glassy Ga₀.₅La₀.₃₈Mg₀.₁₂O₁.₄₄ | an ML model of a learned potential | density 5.0 g/cm³
glassy Si₀.₇₉La₀.₁₂Al₀.₀₉O₁.₈₉₅ | an ML model of a learned potential | density 2.7 g/cm³
glassy Si₀.₆₄Y₀.₃₁Ta₀.₀₅O₁.₈₇ | an ML model of a learned potential | density 3.4 g/cm³
glassy Ge₀.₅₇Se₀.₄₃ | an ML model of a learned potential | density 4.7 g/cm³
glassy Ge₀.₂₁Se₀.₇₁S₀.₀₈ | an ML model of a learned potential | density 3.8 g/cm³
glassy Si₀.₅₇Al₀.₃₆Sc₀.₀₇O₁.₇₈₅ | an ML model of a learned potential | density 2.5 g/cm³
glassy Y₀.₁₉Ge₀.₂₂As₀.₃₃Te₀.₂₆ | an ML model of a learned potential | density 5.1 g/cm³
glassy Ge₀.₂₆Sb₀.₂₈Te₀.₄₆ | an ML model of a learned potential | density 5.8 g/cm³
amorphous Si12Ge13Ga9Te66 | an ML model of a learned potential | density 4.9 g/cm³
glassy SiTaOxNy (Si:Ta = 54:46, O:N = 60:40) | an ML model of a learned potential | density 5.2 g/cm³
glassy Ge₀.₃Si₀.₂Sb₀.₁Te₀.₁₈S₀.₂₂ | an ML model of a learned potential | density 4.0 g/cm³
glassy Ga₀.₂₆Si₀.₁Sb₀.₁₇Te₀.₄₇ | an ML model of a learned potential | density 5.1 g/cm³
glassy As₀.₀₉Te₀.₆₅Se₀.₂₆ | an ML model of a learned potential | density 5.4 g/cm³
glassy Ge₀.₁₄Sb₀.₁₅Se₀.₄₃S₀.₂₈ | an ML model of a learned potential | density 4.0 g/cm³
glassy As₀.₁₄Sb₀.₁₁Te₀.₇₅ | an ML model of a learned potential | density 5.8 g/cm³
glassy SiScYOxNy (Si:Sc:Y = 50:29:21, O:N = 75:25) | an ML model of a learned potential | density 3.6 g/cm³